Rough figures, taken from calculations and perturbed at random.

The approximate PBE0 value of the (+/0) thermodynamic transition level above the valence band edge for the V_N–C_B center in cubic BN (remark: C_B–v_N can rearrange into a lower defect) is about 3.8 eV.
Within the approximate PBE0 approximation, the (+/0) thermodynamic transition level above the valence band edge for the Liᵢ–V_Si center in low quartz (SiO₂) (remark: the host may rearrange around v_Si–Li_i(+1); the host may rearrange around v_Si–Li_i(0)) takes the value 2.24 eV.
Modelling Au on Si's site next to interstitial H in diamond cubic Si (Fd-3m) with approximate DFT-r2SCAN, one finds that the (0/-) thermodynamic transition level above the valence band edge is 0.22 eV.
Evaluating the (-/3-) thermodynamic transition level above the valence band edge for the Sr_Hf–F_O center in ferroelectric orthorhombic HfO₂ with approximate DFT-r2SCAN gives 5.2 eV.
The table lists the approximate DFT-HSE06 (+/0) thermodynamic transition level above the valence band edge for Pd_Si in diamond cubic Si (Fd3̄m) as about 0.18 eV.
With approximate DFT-r2SCAN, the (2-/4-) thermodynamic transition level above the valence band edge for the P_Si–C_N center in beta-Si₃N₄ (remark: some electrons of C_N–P_Si(-4) may be the host's own; C_N–P_Si(-4) may not be converged) is 4.5 eV.
System: Sr_Hf in ordered Hf₀.₅Zr₀.₅O₂ (Pc, an ordered alloy); functional: approximate DFT-r2SCAN; (0/2-) thermodynamic transition level above the valence band edge: about 0.1 eV.
For N on O's site next to Y on Zr's site in HfZrO4 (Pc, an ordered alloy), approximate PBE0 gives the (0/2-) thermodynamic transition level above the valence band edge as 2.7 eV.
Question: For the Zr_Y–Al_Y center in bixbyite Y₂O₃, what is the (2+/+) thermodynamic transition level above the valence band edge in approximate DFT-HSE06? Answer: 1.3 eV.
